| Crystal | Space group | Method | Remark | ω_max(Γ) [cm-1] |
|---|---|---|---|---|
| Cs2F12Ga3K | R-3m | ML-r2SCAN | without LO-TO splitting | 611 |
| FeMnO4Y | P21/c | ML-HSE06 | without LO-TO splitting | 680 |
| CO3P | P21/c | ML-HSE06 | without LO-TO splitting | 1648 |
| AlGaO12Sr4U2 | P21/c | ML-r2SCAN+U | without LO-TO splitting | 789 |